# ML estimates for possibly hypothetical materials (not simulated directly)

[ML-r2SCAN] melt-quenched amorphous B0.6Y0.4O1.5 (remark: a learned potential made the glass): static relative permittivity = 10
[ML-r2SCAN with HSE06 band edges] Ca2In on β-Ga2O3(-201) (remark: this method failed a lab check): electron barrier height = -0.2 eV